| Crystal | Functional | Remark | Valence band offset ΔE_v (positive if lower in Si0.96875Ge0.03125) [eV] |
|---|---|---|---|
| Si0.25Ge0.75/Si0.96875Ge0.03125 on GaAs(110) | ML-HSE06+SOC | this method failed a lab check | 0.4 |